# Values estimated by a neural network for materials that may not exist (not simulated directly)

compound, functional, remark, static dielectric constant
Ge₃₄As₄₈Se₁₈ glass, ML-r²SCAN, a learned potential made the glass, 18.7
65.9ZrO₂·13.6Ta₂O₅·20.5HfO₂ glass, ML-r²SCAN, a learned potential made the glass, 22.0
Zr₄₀As₁₂Se₄₈ glass, ML-r²SCAN, a learned potential made the glass, 21.2
73Ta₂O₅·22Al₂O₃·5B₂O₃ glass, ML-r²SCAN, a learned potential made the glass, 14.4
65.8ZrO₂·13.4Ta₂O₅·11.4Al₂O₃·9.4Y₂O₃ glass, ML-r²SCAN, a learned potential made the glass, 19.8
amorphous Ge35Sb9Te47S9, ML-r²SCAN, a learned potential made the glass, 31.5
Y₁₁P₃₇Te₅₂ glass, ML-r²SCAN, a learned potential made the glass, 24.0
amorphous Si52Na48 oxide, ML-r²SCAN, a learned potential made the glass, 5.89
Co₂₁Si₅₇N₁₀H₁₂ glass (ρ = 2.905 g/cm³), ML-r²SCAN, a learned potential made the glass, 17.6
92.3Al₂O₃·7.7SiO₂ glass, ML-r²SCAN, a learned potential made the glass, 8.4
45.6TiO₂·43.3HfO₂·11.1Al₂O₃ glass, ML-r²SCAN, a learned potential made the glass, 20.1
amorphous S28Ge11Sn36Se25, ML-r²SCAN, a learned potential made the glass, 26.1
amorphous In64Sn28Si8 oxide, ML-r²SCAN, a learned potential made the glass, 14.9
amorphous N60Mg40 oxide, ML-r²SCAN, a learned potential made the glass, 7.6
56.2ZnO·25In₂O₃·18.7SnO₂ glass, ML-r²SCAN, a learned potential made the glass, 15.0
32GeO₂·25HfO₂·24SnO₂·19WO₃ glass, ML-r²SCAN, a learned potential made the glass, 11.0
Bi₆₃C₁₄H₂₃ glass (ρ = 1.839 g/cm³), ML-r²SCAN, a learned potential made the glass, 24.0
amorphous Al72Ti17Si11 oxide, ML-r²SCAN, a learned potential made the glass, 10.1
69.3HfO₂·23.5Sc₂O₃·7.2Al₂O₃ glass, ML-r²SCAN, a learned potential made the glass, 18.6
38.9In₂O₃·47.3SnO₂·13.7Al₂O₃ glass, ML-r²SCAN, a learned potential made the glass, 14.6
81.8GeO₂·10.5Ga₂O₃·7.7TiO₂ glass, ML-r²SCAN, a learned potential made the glass, 7.09
53HfO₂·38SiO₂·9WO₃ glass, ML-r²SCAN, a learned potential made the glass, 10.3
Si₁₅Sb₃₁Se₅₄ glass, ML-r²SCAN, a learned potential made the glass, 15.2
amorphous Al46Li33P11Sc10 oxide, ML-r²SCAN, a learned potential made the glass, 8.3
49.6In₂O₃·13Al₂O₃·26WO₃·11.4SiO₂ glass, ML-r²SCAN, a learned potential made the glass, 14.0
46Ta₂O₅·54BaO glass, ML-r²SCAN, a learned potential made the glass, 14.8
Sn₇As₂₂S₇₁ glass, ML-r²SCAN, a learned potential made the glass, 8.3
43.9Y₂O₃·56.1HfO₂ glass, ML-r²SCAN, a learned potential made the glass, 19.1
amorphous Si59Sr41 oxide, ML-r²SCAN, a learned potential made the glass, 8.2
Al₀.₈₃Si₀.₁₇O₀.₆₆₅N₀.₆₁₄ glass, ML-r²SCAN, a learned potential made the glass, 9.2
43.9Al₂O₃·48.9GeO₂·7.2SiO₂ glass, ML-r²SCAN, a learned potential made the glass, 8.4
64TiO₂·20ZrO₂·16SiO₂ glass, ML-r²SCAN, a learned potential made the glass, 21.5